- YIn0.5Al0.5O3–calcium titanate heterointerface, (001) orientation, at the in-plane lattice constant of K0.5Ag0.5NbO3: an ML model of a dielectric-dependent hybrid with spin–orbit coupling (remark: this method failed a lab check) conduction band lineup (CaTiO3 measured from YAl0.5In0.5O3) -2.23 eV
- lead hafnate–Ba0.5Pb0.5Sn0.5Ti0.5O3 heterointerface, (001) orientation, at the in-plane lattice constant of SrTiO3: an ML model of a dielectric-dependent hybrid with spin–orbit coupling (remark: this method failed a lab check) conduction band lineup (Ba0.5Pb0.5Sn0.5Ti0.5O3 measured from PbHfO3) 0.38 eV
- AgNbO3/KTaO3 on Ba0.5Pb0.5TiO3(001): an ML model of a dielectric-dependent hybrid with spin–orbit coupling (remark: this method failed a lab check) conduction band lineup (KTaO3 measured from AgNbO3) 0.64 eV
- lead metastannate–CaSn0.75Hf0.25O3 heterointerface, (001) orientation, at the in-plane lattice constant of KNbO3: an ML model of a dielectric-dependent hybrid with spin–orbit coupling (remark: this method failed a lab check) conduction band lineup (CaHf0.25Sn0.75O3 measured from PbSnO3) 1.23 eV
- barium zirconate–lead metastannate heterointerface, (001) orientation, at the in-plane lattice constant of BiLuO3: an ML model of a dielectric-dependent hybrid with spin–orbit coupling (remark: this method failed a lab check) conduction band lineup (PbSnO3 measured from BaZrO3) -1.56 eV
- β-AlGaO3–β-Ga1.75In0.25O3 heterointerface, (001) orientation, at the in-plane lattice constant of β-Ga2O3: an ML model of a dielectric-dependent hybrid with spin–orbit coupling (remark: this method failed a lab check) conduction band lineup (β-In0.25Ga1.75O3 measured from β-AlGaO3) -1.06 eV
- K0.5Ag0.5Nb0.75Sb0.25O3–NaSb0.5Nb0.5O3 heterointerface, (001) orientation, at the in-plane lattice constant of NdScO3: an ML model of a dielectric-dependent hybrid with spin–orbit coupling (remark: this method failed a lab check) conduction band lineup (NaNb0.5Sb0.5O3 measured from K0.5Ag0.5Nb0.75Sb0.25O3) 0.76 eV
- β-Ga1.75In0.25O3–β-Al0.25In0.25Ga1.5O3 heterointerface, (001) orientation, at the in-plane lattice constant of β-Al0.5Ga1.5O3: an ML model of a dielectric-dependent hybrid with spin–orbit coupling (remark: this method failed a lab check) conduction band lineup (β-Al0.25In0.25Ga1.5O3 measured from β-In0.25Ga1.75O3) 0.18 eV